At the ML-r²SCAN level, amorphous Si40Ge10Te39S11 (remark: a learned potential made the glass) shows a static dielectric constant of 12.0.
According to ML-r²SCAN, amorphous P18Sn82 (remark: a learned potential made the glass) has a static dielectric constant of 27.2.
According to ML-r²SCAN, amorphous Ti44Zr41Hf15 oxide (remark: a learned potential made the glass) has a static dielectric constant of 25.3.
According to ML-r²SCAN, amorphous silicon magnesium aluminum tantalum oxynitride (Mg/(Si+Mg+Al+Ta) = 0.16, Ta/(Si+Mg+Al+Ta) = 0.1, Al/(Si+Mg+Al+Ta) = 0.09, N/(N+O) = 0.61) (remark: a learned potential made the glass) has a static dielectric constant of 9.6.
At the ML-r²SCAN level, a-Zn₀.₇₂Sn₀.₂₅Si₀.₀₃O₁.₂₈ (remark: a learned potential made the glass) shows a static dielectric constant of 13.6.
According to ML-r²SCAN, amorphous Si40Al35B19Ti6 oxynitride with 29% N (remark: a learned potential made the glass) has a static dielectric constant of 7.02.
According to ML-r²SCAN, amorphous Ge61Te32La7 oxide (remark: a learned potential made the glass) has a static dielectric constant of 11.3.
At the ML-r²SCAN level, amorphous magnesium tungsten boron oxynitride (W/(Mg+W+B) = 0.4, B/(Mg+W+B) = 0.14, N/(N+O) = 0.5) (remark: a learned potential made the glass) shows a static dielectric constant of 13.2.
According to ML-r²SCAN, amorphous B62C19N10Bi9 at 2.797 g/cm³ (remark: a learned potential made the glass) has a static dielectric constant of 16.1.
At the ML-r²SCAN level, a-Sc₀.₉Al₀.₁O₁.₅ (remark: a learned potential made the glass) shows a static dielectric constant of 19.0.
According to ML-r²SCAN, a-Hf₀.₄₇Ta₀.₄₃Te₀.₁O₂.₂₁₅ (remark: a learned potential made the glass) has a static dielectric constant of 18.2.
According to ML-r²SCAN, amorphous Sb19S22Se39Te20 (remark: a learned potential made the glass) has a static dielectric constant of 21.7.